Machine-learning estimates for known or invented materials (not simulated directly):

ML-r²SCAN+rVV10 with HSE06 band edges run on hexagonal Hf(10-10) on trigonal PtS2(0001) (remark: this method failed a lab check) finished: Schottky barrier height for electrons = 0.7 eV
ML-r²SCAN+rVV10 with HSE06 band edges run on rhombohedral SrSn2As2(0001) on cubic ScF3(100) (remark: this method failed a lab check) finished: Schottky barrier height for electrons = 1.0 eV
ML-r²SCAN+rVV10 with HSE06 band edges run on γ′-Cu3Al(100) on cubic BP(110) (remark: this method failed a lab check) finished: Schottky barrier height for electrons = 1.2 eV
ML-r²SCAN+rVV10 with HSE06 band edges run on cubic ScSe(100) on rhombohedral MoS2(0001) (remark: this method failed a lab check) finished: Schottky barrier height for electrons = 0.4 eV
ML-r²SCAN+rVV10 with HSE06 band edges run on AlB2-type YSi2(10-10) on orthorhombic CoAsS(010) (remark: this method failed a lab check) finished: Schottky barrier height for electrons = 0.8 eV
ML-r²SCAN+rVV10 with HSE06 band edges run on fcc Co(111) on α-NdB3O6(10-1) (remark: this method failed a lab check; 4f levels left out) finished: Schottky barrier height for electrons = 3.6 eV
ML-r²SCAN+rVV10 with HSE06 band edges run on fcc Al(111) on orthorhombic PtO2(100) (remark: this method failed a lab check) finished: Schottky barrier height for electrons = 0.9 eV
ML-r²SCAN+rVV10 with HSE06 band edges run on cubic ScPt(110) on cubic GaSb(100) (remark: this method failed a lab check) finished: Schottky barrier height for electrons = 0.5 eV
ML-r²SCAN+rVV10 with HSE06 band edges run on orthorhombic SrRuO3(010) on orthorhombic As2O5(100) (remark: this method failed a lab check) finished: Schottky barrier height for electrons = 0.2 eV
ML-r²SCAN+rVV10 with HSE06 band edges run on MAX-phase V2GaC(0001) on orthorhombic SrCaSi(100) (remark: this method failed a lab check) finished: Schottky barrier height for electrons = 0.2 eV
ML-r²SCAN+rVV10 with HSE06 band edges run on δ-Ni2Si(001) on tetragonal PbTiO3(100) (remark: this method failed a lab check) finished: Schottky barrier height for electrons = 0.5 eV
ML-r²SCAN+rVV10 with HSE06 band edges run on tetragonal Ti2N(110) on cubic KCl(100) (remark: this method failed a lab check) finished: Schottky barrier height for electrons = 0.6 eV
ML-r²SCAN+rVV10 with HSE06 band edges run on fcc Ag(111) on grossite CaAl4O7(100) (remark: this method failed a lab check) finished: Schottky barrier height for electrons = 2.3 eV
ML-r²SCAN+rVV10 with HSE06 band edges run on cubic YPt3(100) on cubic Cs2PbCl6(110) (remark: this method failed a lab check) finished: Schottky barrier height for electrons = -0.2 eV
ML-r²SCAN+rVV10 with HSE06 band edges run on monoclinic TaAs2(20-1) on tetragonal ZnSiAs2(100) (remark: this method failed a lab check) finished: Schottky barrier height for electrons = 1.2 eV
ML-r²SCAN+rVV10 with HSE06 band edges run on tetragonal CoSn2(110) on trigonal Pr2O2S(0001), coincidence cell 4 (remark: this method failed a lab check; 4f levels left out) finished: Schottky barrier height for electrons = 1.5 eV
ML-r²SCAN+rVV10 with HSE06 band edges run on monoclinic Co2Al9(101) on SiO2(100) [P41212], coincidence cell 4 (remark: this method failed a lab check) finished: Schottky barrier height for electrons = 2.9 eV
ML-r²SCAN+rVV10 with HSE06 band edges run on cubic Ir(110) on half-Heusler LiZnN(110) (remark: this method failed a lab check) finished: Schottky barrier height for electrons = 0.6 eV
ML-r²SCAN+rVV10 with HSE06 band edges run on rock-salt NdTe(100) on tetragonal BPO4(100) (remark: this method failed a lab check; 4f levels left out) finished: Schottky barrier height for electrons = 1.7 eV
ML-r²SCAN+rVV10 with HSE06 band edges run on tetragonal Ni3P(100) on half-Heusler HoNiSb(110) (remark: this method failed a lab check; 4f levels left out) finished: Schottky barrier height for electrons = 0.3 eV
ML-r²SCAN+rVV10 with HSE06 band edges run on bcc W(111) on tetragonal Cu2CdSiTe4(001) (remark: this method failed a lab check) finished: Schottky barrier height for electrons = 0.7 eV
ML-r²SCAN+rVV10 with HSE06 band edges run on P63/mmc PtSb(10-10) on R-3 MgPSe3(0001) (remark: this method failed a lab check) finished: Schottky barrier height for electrons = 1.0 eV
ML-r²SCAN+rVV10 with HSE06 band edges run on tetragonal Zr5Te4(110) on monoclinic Sc2Si2O7(110) (remark: this method failed a lab check) finished: Schottky barrier height for electrons = 1.2 eV
ML-r²SCAN+rVV10 with HSE06 band edges run on tetragonal TaO2(100) on trigonal CaZn2P2(0001) (remark: this method failed a lab check) finished: Schottky barrier height for electrons = 1.1 eV